Machine-learning estimates, not calculations

estimated r²SCAN+rVV10 predicts that Pca21 HfO2(210) on P63/mmc K3P(10-10) has a work of separation of 1.08 J/m².
estimated r²SCAN+rVV10 predicts that Pbam Y4C5(010) on P63/m Si3N4(0001) (remark: this method failed a lab check: work of separation) has a work of separation of 3.95 J/m².
estimated r²SCAN+rVV10 predicts that tetragonal Ta2Ni (110)/cubic CsPbBr3 (100) (remark: this method failed a lab check: work of separation) has a work of separation of 1.89 J/m².
estimated r²SCAN+rVV10 predicts that cubic Mo3Ga (111)/B20 PdGa (100) has a work of separation of 3.43 J/m².
estimated r²SCAN+rVV10 predicts that cubic DyH2 (110)/4H SiC (10-10) (remark: this method failed a lab check: work of separation) has a work of separation of 2.32 J/m².
estimated r²SCAN+rVV10 gives tetragonal YSi2 (001)/hexagonal Sc5Ge3 (10-10) a work of separation of 2.58 J/m².
estimated r²SCAN+rVV10 predicts that hexagonal Be (10-11)/cubic ScAl3 (110) has a work of separation of 2.66 J/m².
estimated r²SCAN+rVV10 predicts that R-3m RbDyO2(10-14) on F-43m GaSb(110) has a work of separation of 0.51 J/m².